compound & space group & system & method & VBM depth below vacuum [eV] \\
\hline
Al1 N3 Y2 & No. 36 & (100)-oriented surface, from the bulk band edges & ML-r2SCAN & 3.08 \\
Mn2 O6 Pb1 & No. 189 & (11-21)-oriented surface, from the bulk band edges & ML-r2SCAN & 7.27 \\
NaCaPO$_4$ (sodium calcium orthophosphate) & No. 62 & (100)-oriented surface, from the bulk band edges & ML-HSE06 & 5.77 \\
FeZnF4 & I-43m & (321) surface, from the bulk band edges & ML-r2SCAN+U & 6.20 \\
BaAu(OH)$_4$·H$_2$O & No. 13 & (100)-oriented surface, from the bulk band edges & ML-HSE06 & 5.66 \\
Sr3PdCuO6 & C2/c & (111) surface, from the bulk band edges & ML-HSE06 & 4.63 \\
Bi1 Co1 F5 & No. 15 & (110)-oriented surface, from the bulk band edges & ML-HSE06 & 7.49 \\
C2 Cu2 Si1 Te1 & No. 36 & (110)-oriented surface, from the bulk band edges & ML-r2SCAN & 4.64 \\
Ca7MnN6 & Pbcn & (010) surface, from the bulk band edges & ML-r2SCAN & 2.45 \\
SrTiO3 & P2/c & (100) surface, from the bulk band edges & ML-HSE06 & 7.04 \\
Cl2 Ni3 O4 Sr2 & No. 139 & (001)-oriented surface, from the bulk band edges & ML-r2SCAN & 5.55 \\
F20 Mg3 Sb2 Sr10 & No. 2 & (011)-oriented surface, from the bulk band edges & ML-HSE06 & 3.73 \\